Machine-learning estimates for known or invented materials (not calculations)

Task: estimate the ML-r²SCAN result for amorphous Si54N46 oxynitride with 31% N (remark: a learned potential made the glass).
Answer: static relative permittivity 6.9